formula & method & remark & result \\
\hline
ZnS0.9375Te0.0625/In0.1875Al0.375Ga0.4375P on AlAs0.25P0.75(110) & ML-HSE06 + SOC & this method failed a lab check & band offset CBM(In0.1875Al0.375Ga0.4375P) − CBM(ZnS0.9375Te0.0625) 0.03 eV \\
InP/ZnxCd1−xSe (x = 0.75) heterostructure (substrate: InP(001)) & ML-HSE06 + SOC & this method failed a lab check & band offset CBM(Zn0.75Cd0.25Se) − CBM(InP) 0.13 eV \\
Al0.875Ga0.125As0.625Sb0.375/InxGa1−xAs (x = 0.5) heterostructure (substrate: InP(001)) & ML-HSE06 + SOC & this method failed a lab check & band offset CBM(In0.5Ga0.5As) − CBM(Al0.875Ga0.125As0.625Sb0.375) -0.84 eV \\
GaAs1−xPx (x = 0.4375)/AlAs1−xPx (x = 0.625) heterostructure (substrate: GaAs(001)) & ML-HSE06 + SOC & this method failed a lab check & band offset CBM(AlAs0.375P0.625) − CBM(GaAs0.5625P0.4375) -0.44 eV \\
In0.75Ga0.25As0.75Sb0.25/In0.5625Ga0.4375As0.5625Sb0.4375 on GaAs(001) & ML-HSE06 + SOC & this method failed a lab check & band offset CBM(In0.5625Ga0.4375As0.5625Sb0.4375) − CBM(In0.75Ga0.25As0.75Sb0.25) 0.25 eV \\
Al0.3125Ga0.6875As0.3125P0.6875/Al0.875Ga0.125As0.0625P0.9375 on Al0.75Ga0.25P(001) & ML-HSE06 + SOC & this method failed a lab check & band offset CBM(Al0.875Ga0.125As0.0625P0.9375) − CBM(Al0.3125Ga0.6875As0.3125P0.6875) -0.36 eV \\
CdTe/Cd0.8125Mg0.1875Te on CdTe(001) & ML-HSE06 + SOC & this method failed a lab check & band offset CBM(Cd0.8125Mg0.1875Te) − CBM(CdTe) 0.16 eV \\
ZnSe/InxGa1−xAs (x = 0.125) heterostructure (substrate: GaSb(001)) & ML-HSE06 + SOC & this method failed a lab check & band offset CBM(In0.125Ga0.875As) − CBM(ZnSe) -0.49 eV \\
AlAs0.75P0.25/AlAs on AlAs0.375P0.625(001) & ML-HSE06 + SOC & this method failed a lab check & band offset CBM(AlAs) − CBM(AlAs0.75P0.25) 0.04 eV \\
In0.0625Ga0.9375As0.875Sb0.125/InxAl1−xP (x = 0.5) heterostructure (substrate: GaAs(001)) & ML-HSE06 + SOC & this method failed a lab check & band offset CBM(In0.5Al0.5P) − CBM(In0.0625Ga0.9375As0.875Sb0.125) 0.23 eV \\
AlxGa1−xSb (x = 0.625)/Hg0.25Cd0.75S0.9375Se0.0625 heterostructure (substrate: InP(001)) & ML-HSE06 + SOC & this method failed a lab check & band offset CBM(Hg0.25Cd0.75S0.9375Se0.0625) − CBM(Al0.625Ga0.375Sb) -1.11 eV \\
In0.25Al0.6875Ga0.0625As/InxAl1−xP (x = 0.8125) heterostructure (substrate: GaP(001)) & ML-HSE06 + SOC & this method failed a lab check & band offset CBM(In0.8125Al0.1875P) − CBM(In0.25Al0.6875Ga0.0625As) 0.05 eV \\